Estimates, from a fitted model

Each compound, then its ML-estimated thermal conductivity [W/(cm K)]
CaP₂ 0.029
BiAlAs₂ 0.09
As₀.₈Sb₀.₂ 0.020
Tl₀.₈₅Na₀.₁₅CrTe₂ 0.0080
Nb2S6Pd 0.13
Cs₃SbTe₃ 0.0049
W₂ZrSe₈ 0.013
CaRbI₃ 0.0064